BaBiO3(001) contacted by Pt(110) was studied in ML-r²SCAN+rVV10 with HSE06 band edges (remark: this method failed a lab check), where its ΦBn equals 0.13 eV.

AgGaS2(101) contacted by Ni3Si(100) was studied in ML-r²SCAN+rVV10 with HSE06 band edges (remark: this method failed a lab check), where its ΦBn equals 0.86 eV.

Within ML-r²SCAN+rVV10 with HSE06 band edges, Ar(100) contacted by Fe(110) (remark: this method failed a lab check) is found to have a ΦBn of 3.94 eV.

Within ML-r²SCAN+rVV10 with HSE06 band edges, R-3c Zr3O(0001) on R-3c IrF3(01-12) (remark: this method failed a lab check) is found to have a ΦBn of 2.26 eV.

Within ML-r²SCAN+rVV10 with HSE06 band edges, InAs(110) contacted by TmIn3(111) (remark: this method failed a lab check; 4f levels left out) is found to have a ΦBn of -0.42 eV.

Within ML-r²SCAN+rVV10 with HSE06 band edges, AgInS2(110) contacted by YIr2(100) (remark: this method failed a lab check) is found to have a ΦBn of 0.04 eV.

Pb2ZrTiO6(100) [perovskite (110)] contacted by RhTe(10-10) was studied in ML-r²SCAN+rVV10 with HSE06 band edges (remark: this method failed a lab check), where its ΦBn equals 1.71 eV.

TiO2(112) (I4_1/amd) contacted by LuMg(100) was studied in ML-r²SCAN+rVV10 with HSE06 band edges (remark: this method failed a lab check), where its ΦBn equals 0.12 eV.

ScPtSb(110) contacted by TiRe(100) was studied in ML-r²SCAN+rVV10 with HSE06 band edges (remark: this method failed a lab check), where its ΦBn equals 0.90 eV.

Within ML-r²SCAN+rVV10 with HSE06 band edges, HfGeO4(110) (I4_1/amd) contacted by LaB6(111) (remark: this method failed a lab check) is found to have a ΦBn of 1.38 eV.

CaCN2(01-12) contacted by Al(110) was studied in ML-r²SCAN+rVV10 with HSE06 band edges (remark: this method failed a lab check), where its ΦBn equals 1.72 eV.

Within ML-r²SCAN+rVV10 with HSE06 band edges, Bi2MgO6(100) contacted by TaNi2(110) (remark: this method failed a lab check) is found to have a ΦBn of -0.99 eV.

Within ML-r²SCAN+rVV10 with HSE06 band edges, Li2PdO2(011) contacted by hexagonal NbN(10-10) (remark: this method failed a lab check) is found to have a ΦBn of 1.94 eV.

TlF(001) contacted by Al(100) was studied in ML-r²SCAN+rVV10 with HSE06 band edges (remark: this method failed a lab check), where its ΦBn equals 0.67 eV.

SrH2(001) contacted by Au(111) was studied in ML-r²SCAN+rVV10 with HSE06 band edges (remark: this method failed a lab check), where its ΦBn equals 1.76 eV.

ZrSiO4(110) contacted by LiGa(111) was studied in ML-r²SCAN+rVV10 with HSE06 band edges (remark: this method failed a lab check), where its ΦBn equals 1.21 eV.

ZnPtF6(01-12) contacted by TaMoN(001) was studied in ML-r²SCAN+rVV10 with HSE06 band edges (remark: this method failed a lab check), where its ΦBn equals 1.11 eV.

Fm-3m HfN(100) on Pnma LaYO3(110) was studied in ML-r²SCAN+rVV10 with HSE06 band edges (remark: this method failed a lab check), where its ΦBn equals 1.80 eV.

perovskite CaSnO3(010) contacted by LiTl(110) was studied in ML-r²SCAN+rVV10 with HSE06 band edges (remark: this method failed a lab check), where its ΦBn equals 0.49 eV.

Ca3BiN(100) contacted by YPt3(110), lattice match 3 was studied in ML-r²SCAN+rVV10 with HSE06 band edges (remark: this method failed a lab check), where its ΦBn equals 0.97 eV.

Within ML-r²SCAN+rVV10 with HSE06 band edges, ferroelectric orthorhombic ZrO2(110) contacted by Mo5Si3(100), lattice match 2 (remark: this method failed a lab check) is found to have a ΦBn of 1.55 eV.

Within ML-r²SCAN+rVV10 with HSE06 band edges, Sc2Te3(001) contacted by Ga(001) (remark: this method failed a lab check) is found to have a ΦBn of 0.20 eV.

Within ML-r²SCAN+rVV10 with HSE06 band edges, Nd2O3(0001) contacted by HfIr3(110) (remark: this method failed a lab check; 4f levels left out) is found to have a ΦBn of 2.13 eV.

Within ML-r²SCAN+rVV10 with HSE06 band edges, Fd-3m LaRu2(100) on P-1 HfZrO4(001) [baddeleyite (001)] (remark: this method failed a lab check) is found to have a ΦBn of 1.16 eV.

SrS(100) contacted by YMg(100), lattice match 2 was studied in ML-r²SCAN+rVV10 with HSE06 band edges (remark: this method failed a lab check), where its ΦBn equals 0.18 eV.

In4Sn3O12(100) contacted by TiN(100) was studied in ML-r²SCAN+rVV10 with HSE06 band edges (remark: this method failed a lab check), where its ΦBn equals -0.67 eV.

Ca3WO6(001) contacted by Ir(100) was studied in ML-r²SCAN+rVV10 with HSE06 band edges (remark: this method failed a lab check), where its ΦBn equals 1.43 eV.

Within ML-r²SCAN+rVV10 with HSE06 band edges, HoNiSb(110) contacted by Zr(10-11) (remark: this method failed a lab check; 4f levels left out) is found to have a ΦBn of 0.17 eV.

Within ML-r²SCAN+rVV10 with HSE06 band edges, CaMg2As2(0001) contacted by YCo5(10-10), lattice match 2 (remark: this method failed a lab check) is found to have a ΦBn of 0.77 eV.

AlN(10-10) contacted by NbP(103) was studied in ML-r²SCAN+rVV10 with HSE06 band edges (remark: this method failed a lab check), where its ΦBn equals 2.77 eV.

Ca4As2O(001) contacted by V2C(111) was studied in ML-r²SCAN+rVV10 with HSE06 band edges (remark: this method failed a lab check), where its ΦBn equals 0.34 eV.

Within ML-r²SCAN+rVV10 with HSE06 band edges, NdAlO3(01-12) contacted by Ca(111) (remark: this method failed a lab check; 4f levels left out) is found to have a ΦBn of 1.67 eV.